Calculated results with some random noise added

Compound; Symmetry; Case; Method; Remark; Result
sapphire (Al2O3); -; (Ti_Al + Y_Al) complex; approximate hybrid DFT (HSE06); -; transition level above valence band (-1/-2) 7.74 eV
alpha-quartz SiO2; P3221; S on O's site next to a vacancy of Si; approximate hybrid DFT (HSE06); -; binding energy (positive if they attract) (S_O(0) + v_Si(0) → S_O–v_Si(0)) 6.86 eV
monoclinic HfO2; -; (S_O + W_Hf) complex; approximate hybrid DFT (HSE06); a level of S_O–W_Hf may be missing; binding energy (positive if they attract) (S_O(0) + W_Hf(0) → S_O–W_Hf(0)) 0.85 eV
diamond cubic Si; Fd-3m; Ge on Si's site next to interstitial Si; approximate hybrid DFT (HSE06); -; transition level below conduction band (+2/0) 0.73 eV
zinc-blende InP; F-43m; Cd on In's site next to P on In's site; approximate hybrid DFT (HSE06); -; transition level above valence band (+1/0) 1.12 eV
ZnO; P63mc; S migration by the interstitial mechanism, wurtzite, charge +2; approximate hybrid DFT (HSE06); -; migration barrier (within the (0 0 1) plane) 1.1 eV
gallium arsenide (GaAs); -; (Ga_As + Sn_Ga) complex; approximate hybrid DFT (HSE06); Ga_As–Sn_Ga(+1) can rearrange into a lower defect; binding energy (positive if they attract) (Ga_As(0) + Sn_Ga(+1) → Ga_As–Sn_Ga(+1)) 0.2 eV
monoclinic ordered Hf0.5Zr0.5O2; Pc; Sr_Hf defect, an ordered alloy; approximate hybrid DFT (HSE06); the host may rearrange around Sr_Hf(+1); transition level above valence band (+1/0) 0.63 eV
wurtzite AlN; P63mc; B on Al's site next to Ga on Al's site; approximate hybrid DFT (HSE06); -; transition level above valence band (+1/0) 0.24 eV
rhombohedral LaAlO3; R-3c; Mg on Al's site next to Sr on La's site; approximate hybrid DFT (HSE06); "the host may rearrange around Mg_Al–Sr_La(+2); the host may rearrange around Mg_Al–Sr_La(+1)"; transition level below conduction band (+2/+1) 5.07 eV
Ge; -; (Al_Ge + As_Ge) complex; approximate hybrid DFT (HSE06); -; binding energy (positive if they attract) (Al_Ge(-1) + As_Ge(+1) → Al_Ge–As_Ge(0)) 0.84 eV
C; Fd-3m; O on C's site; approximate hybrid DFT (HSE06); -; transition level above valence band (+1/0) 2.12 eV
h-BN; P63/mmc; interstitial H next to interstitial H; approximate hybrid DFT (HSE06); H_i–H_i(+2) is lower with its parts further apart; binding energy (positive if they attract) (Fermi level at the valence band's top) -1.09 eV
4H-SiC; P63mc; vacancy of C next to interstitial H; approximate hybrid DFT (HSE06); -; binding energy (positive if they attract) (v_C(0) + H_i(+1) → v_C–H_i(+1)) 2.78 eV
Y2O3; Ia-3; Ge migration by the vacancy mechanism, bixbyite, on Y's site, paired with a vacancy of Y, charge -2; approximate DFT (r2SCAN); -; migration barrier (in all three dimensions) 2.14 eV
bixbyite In2O3; -; (F_O + Mo_In) complex; approximate hybrid DFT (HSE06); -; transition level below conduction band (+4/+3) 1.27 eV
gallium phosphide (GaP); -; vacancy-assisted diffusion of substitutional Se on P sites, 2+ charge state; approximate DFT (r2SCAN); "The guest and the vacancy have formal charges of one sign, so they may repel, and be kept together only by the definition; The lowest form's or the saddle's largest moves, in the smaller cell and then in HSE06, add up to over 0.8 Å, so HSE06's value is less sure"; migration barrier (in all three dimensions) 2.92 eV
magnesium oxide (MgO); -; (B_Mg + N_O) complex; approximate hybrid DFT (HSE06); -; transition level above valence band (0/-2) 6.32 eV
zircon-type ZrSiO4; -; Na_i diffusion, 1+ charge state; approximate DFT (r2SCAN); -; migration barrier (along [0 0 1]) 0.12 eV
HfSiO4; I41/amd; P on Si's site next to P on Si's site; approximate hybrid DFT (HSE06); "some electrons of P_Si–P_Si(-4) may be the host's own; P_Si–P_Si(-4) may not be converged; some electrons of P_Si–P_Si(-6) may be the host's own; P_Si–P_Si(-6) may not be converged; the host may rearrange around P_Si–P_Si(-6)"; transition level above valence band (-4/-6) 7.6 eV
monoclinic ZrO2; P21/c; Ge on Zr's site next to La on Zr's site; approximate hybrid DFT (HSE06); -; binding energy (positive if they attract) (Fermi level at the conduction band's bottom) -0.5 eV
gallium nitride (GaN); -; (Ca_Ga + Si_Ga) complex; approximate hybrid DFT (HSE06); -; transition level above valence band (+1/0) 0.04 eV
molybdenite (MoS2); P63/mmc; (F_S + P_S) complex; approximate hybrid DFT (HSE06); -; binding energy (positive if they attract) (F_S(+1) + P_S(-1) → F_S–P_S(0)) 0.65 eV
rutile GeO2; -; (N_O + N_O) complex; approximate hybrid DFT (HSE06); -; binding energy (positive if they attract) (between neutral defects) 0.43 eV